The following values are all machine-learning estimates of the named functional's results, rather than calculations or measurements. Some random noise has been added.

In this work, the relaxed work of separation for the In(101)/Al-terminated V2AlC(0001) (211 MAX structure) stack with sulfur at a dose of 7.7e14 cm^-2 between the layers (remark: this method has passed no lab check, and failed one on pairs that react) at the ML-estimated r2SCAN+rVV10 level is about 0.59 J m⁻².
According to ML-estimated r²SCAN, the relaxed separation energy per unit area for an interface holding 11.9 atoms of hydrogen per square nanometre between Cu(111) and SrO-terminated SrTiO3(001) (cubic perovskite structure) (remark: not checked against measurements) equals 0.7 J m⁻².
In ML-estimated r²SCAN, the energy of segregation (dopant at the optimal interface site minus dopant in the semiconductor) associated with indium substituting for Si placed at the Yb-on-Si(111) interface (remark: an idealized interface) is -1.2 eV.
Estimated segregation energy (dopant energy at the best interface site minus that inside the semiconductor) for substitutional zinc at an interface site in the Ga0.9Al0.1O1.5/Si(001) stack (remark: an idealized interface; a learned potential made the glass) (ML-estimated r²SCAN): -0.1 eV.
Note that the ML-estimated HSE06 E_bind for neutral pair from neutral constituents (energy released on pairing) for a defect pair of a copper interstitial and a palladium interstitial in rhombohedral LaAlO3 is about 0.7 eV.
The entry for Se on S's site next to interstitial vanadium in 2H-MoS2 (P63/mmc) records the ML-estimated HSE06 complex binding energy (positive = bound) for neutral pair from neutral constituents as 0.1 eV.
In the ML-estimated r²SCAN description of interstitial nickel at the interface of Si(111) with an overlayer of Rh (remark: an idealized interface), the segregation energy per dopant atom is -1.7 eV.
The ML-estimated HSE06 association energy (> 0 is attractive) for neutral defects for a defect pair of a beryllium substitutional and a gold substitutional in diamond-cubic germanium (Fd3̄m) is 0.50 eV.
Density functional theory with ML-estimated HSE06 puts the E_bind (neutral defects, energy cost of separating the pair) for the S_N–Ag_i pair in BN (F-43m, No. 216) at 1.41 eV.
The predicted bulk-to-interface segregation energy for an interstitial iron atom in the interfacial region of Cd/Si(110) (remark: an idealized interface), using ML-estimated r²SCAN, is -0.9 eV.
[ML-estimated HSE06] The total binding energy (neutral cluster relative to all its separate neutral parts, positive if bound) for a dopant-vacancy complex of composition Te2C2V in diamond-cubic Ge (Fd-3m) is about 5.7 eV.
In ML-estimated r²SCAN, the segregation energy (negative when the best interface site is more stable than a site inside the semiconductor) associated with zinc on the Si sublattice sitting between the ErSi film and the Si(110) surface (remark: an idealized interface) is about -1.54 eV.
Result for a defect pair of Pd substituting for Si and an interstitial N atom (Pd_{Si}–N_{i}) in alpha-quartz silicon dioxide (P3_221), ML-estimated HSE06 level, Eb (positive = bound) for neutral pair from neutral constituents: 3.7 eV.
Method: ML-estimated HSE06; property: pair binding energy (neutral defects, positive if bound); structure: the Fe_Si-O_N associate in β-Si3N4 (P63/m); value: 4.7 eV.
Question: For Ga on Si's site next to Y on Si's site in diamond cubic Si (Fd-3m), what is the association energy (positive means attraction) for neutral pair from neutral constituents in ML-estimated HSE06? Answer: 1.30 eV.
Based on ML-estimated r²SCAN, the relaxed adhesion energy (work per area to split the interface, minimized over which surface keeps the impurity) for the Sb(0001)/WO2(111) (tugarinovite structure) interface after the addition of 3.6e14 chlorine atoms per square centimetre (remark: not checked against measurements) is estimated at about 0.09 J m⁻².
For a system consisting of a single bismuth atom replacing Si placed at the Mo3Si-on-Si(110) interface (remark: an idealized interface), the ML-estimated r²SCAN segregation energy (dopant energy at the best interface site minus that inside the semiconductor) is -1.02 eV.
